Surrogate-model predictions.

With ML-r2SCAN+rVV10, we obtain for tetragonal Co4MnS5 (#82) (remark: without LO-TO splitting) a highest optical phonon frequency at Γ of 342 cm^-1.

Calculations on orthorhombic Zn2PtSn (#42) with ML-r²SCAN (remark: without LO-TO splitting) yield a highest optical phonon frequency at Γ of 205 cm^-1.